Surrogate-model predictions

[surrogate r2SCAN+rVV10] Pnma SrY2O4(100) on top of P63/mmc InGaO3(0001): W_sep = 2.2 J m⁻²
[surrogate r2SCAN+rVV10] I-4 Zr3Te(110) on top of R-3m NaHoS2(10-14) (remark: this method failed a lab check: work of separation): W_sep = 1.68 J m⁻²
[surrogate r2SCAN+rVV10] I4/mcm Ir3Si(101) on top of P63/mmc Ti3AlC2(0001): W_sep = 6.24 J m⁻²
[surrogate r2SCAN+rVV10] F-43m CdS(100) on top of Fm-3m BaO(100): W_sep = 0.8 J m⁻²
[surrogate r2SCAN+rVV10] Pnma PtSi(011) on top of P42/mnm RuO2(101): W_sep = 2.38 J m⁻²
[surrogate r2SCAN+rVV10] R-3c NdAlO3(10-14) on top of Pna21 ZnSiN2(010): W_sep = 2.05 J m⁻²
[surrogate r2SCAN+rVV10] Fm-3m Ir2P(111) on P63/m Si3N4(0001) (remark: this method failed a lab check: work of separation): W_sep = 2.99 J m⁻²
[surrogate r2SCAN+rVV10] Pm-3m ZrIr3(100) on P6322 Ni3N(0001): W_sep = 4.88 J m⁻²
[surrogate r2SCAN+rVV10] C2/c BiO2(100) on top of Pmc21 AlInN2(100) [wurtzite (11-20)]: W_sep = 1.71 J m⁻²
[surrogate r2SCAN+rVV10] Pm-3m Ni3Si(111) on top of R-3m KErTe2(10-14) (remark: this method failed a lab check: work of separation): W_sep = 1.39 J m⁻²
[surrogate r2SCAN+rVV10] P6/mmm NbB2(10-11) on top of R-3m KLaS2(0001) (remark: this method failed a lab check: work of separation): W_sep = 0.37 J m⁻²
[surrogate r2SCAN+rVV10] P63/mmc Re(10-10) on top of I4/mmm BaO2(001) (remark: this method failed a lab check: work of separation): W_sep = 3.52 J m⁻²
[surrogate r2SCAN+rVV10] I-42d ZnGeP2(110) on top of R-3m La2GeI2(0001): W_sep = 0.22 J m⁻²
[surrogate r2SCAN+rVV10] Fm-3m Co2FeAl(100) on Pm-3m PdCu3(100): W_sep = 3.28 J m⁻²
[surrogate r2SCAN+rVV10] P4/nmm PbClF(001) on top of P42/mnm MgF2(100): W_sep = 0.23 J m⁻²
[surrogate r2SCAN+rVV10] P6/mmm ScB2(10-11) on P-3m1 Sb2Te(0001): W_sep = 1.09 J m⁻²
[surrogate r2SCAN+rVV10] Pm-3m HoRh(110) on top of I4/m Nb5Se4(110): W_sep = 1.89 J m⁻²
[surrogate r2SCAN+rVV10] F-43m InSb(110) on top of Cmc21 Rb2S3(110): W_sep = 0.31 J m⁻²
[surrogate r2SCAN+rVV10] Pnma PbBi2S4(001) on top of P4/nmm LaCuOS(001): W_sep = 1.07 J m⁻²
[surrogate r2SCAN+rVV10] Fm-3m Co2FeSi(111) on Fm-3m Rb2PtCl6(110) (remark: this method failed a lab check: work of separation): W_sep = 1.08 J m⁻²
[surrogate r2SCAN+rVV10] Pm-3m ZrIr3(111) on top of P-3m1 SrZn2As2(0001) (remark: this method failed a lab check: work of separation): W_sep = 2.34 J m⁻²
[surrogate r2SCAN+rVV10] CoAl(110) on ZnO(11−20) (wurtzite structure) (remark: this method failed a lab check: a work of adhesion's change between two substrates): W_sep = 1.64 J m⁻²
[surrogate r2SCAN+rVV10] I41/amd WB(001) on top of Pm-3m FeCo(110): W_sep = 4.85 J m⁻²
[surrogate r2SCAN+rVV10] P42/mnm TaO2(100) on top of P-62m Pt2Ge(10-11): W_sep = 1.37 J m⁻²